Machine-learning estimates, not calculations

crystal, functional, remark, ideal work of separation [J/m2]
HgCdO2(11-1) (C2/m) on Li2ZrF6(10-10) (P-31m), ML-r²SCAN+rVV10, -, 0.6
spinel-type MgAl2O4(001) covered by Os(0001), ML-r²SCAN+rVV10, this method failed a lab check: a work of adhesion's change between two substrates, 0.9
CoSn2(101) (I4/mcm) on SrMg2N2(0001) (P-3m1), ML-r²SCAN+rVV10, this method failed a lab check: work of separation, 0.9
IrGe4(0001) (P3121) on BaCO3(001) (Pnma), ML-r²SCAN+rVV10, this method failed a lab check: work of separation, 0.4
P63/mmc Hf(0001) on Im-3m Ta(100), ML-r²SCAN+rVV10, -, 4
Sc2C(0001) (P-3m1) on ZrTe(10-10) (P-6m2), ML-r²SCAN+rVV10, -, 2
Im-3m V(100) on P63/mmc InSe(0001), ML-r²SCAN+rVV10, this method failed a lab check: work of separation, 1.9
Fm-3m InTe(100) on P-3m1 CaMg2Sb2(10-11), ML-r²SCAN+rVV10, this method failed a lab check: work of separation, 0.6
ZrGe2(021) (Cmcm) on Al2O3(100) (C2/m), ML-r²SCAN+rVV10, this method failed a lab check: work of separation, 0.3
Fd-3m Si(110) on C2/m Gd3BiO3(20-1), ML-r²SCAN+rVV10, -, 2.3
Nb3Te4(10-10) (P63/m) on NaI(110) (Fm-3m), ML-r²SCAN+rVV10, this method failed a lab check: work of separation, 0.5
Ca2SnO4(010) (Pbam) on NaCl(110) (Fm-3m), ML-r²SCAN+rVV10, -, 0.7
Nb2AlC(0001) (P63/mmc) on Nb6C5(11-1) (C2/m), ML-r²SCAN+rVV10, -, 4.2
W(110) on Ta2O5(111) (B-type pentoxide structure), ML-r²SCAN+rVV10, this method failed a lab check: a work of adhesion's change between two substrates, 1.9
V-terminated A15-type V3Si(111) covered by Ba(110), ML-r²SCAN+rVV10, "this method has passed no lab check, and failed one on pairs that react", 1.7
La(111) (Fm-3m) on ZrSe3(001) (P21/m), ML-r²SCAN+rVV10, this method failed a lab check: work of separation, 2.1